* Ca2PdZn7 [P-4m2]: ML-r2SCAN meta-GGA least unscreened plasma energy over polarisations 4.70 eV